These calculated values have been blurred a little, so none is exact.

Approximate HSE06 | yttrium replacing zirconium paired with gallium replacing hafnium in HfZrO4 (HZO) (Pc, ordered alloy) (remark: Ga_Hf–Y_Zr(-4) can rearrange into a lower defect; some electrons of Ga_Hf–Y_Zr(-4) may be the host's own; the host may rearrange around Ga_Hf–Y_Zr(-4); some electrons of Ga_Hf(-3) may be the host's own; the host may rearrange around Ga_Hf(-3)) | binding energy of the complex (EF at the CBM, positive if bound) | about -0.33 eV
Turning to interstitial hydrogen paired with an antimony vacancy in GaSb (gallium antimonide) (remark: v_Sb–H_i can rearrange into a lower defect; v_Sb can rearrange into a lower defect), the approximate r²SCAN binding energy of the complex ((V_Sb–H_i)[+2] from V_Sb[+1] + H_i[+1], positive if bound) amounts to 1.05 eV.
For a substitutional oxygen dopant paired with a substitutional aluminum dopant in diamond (carbon), we find the approximate r²SCAN binding energy of the complex ((Al_C–O_C)[-1] from Al_C[-1] + O_C[0], positive if bound) to be 3.43 eV.
For Mg on Zn's site next to a vacancy of In in InGaZnO4 (P2/m, an ordered alloy) (remark: the host may rearrange around Mg_Zn–v_In(0); Mg_Zn–v_In can rearrange into a lower defect; the host may rearrange around v_In(0)), approximate HSE06 gives the binding energy of the complex (EF at the VBM, positive if bound) as about 0.2 eV.
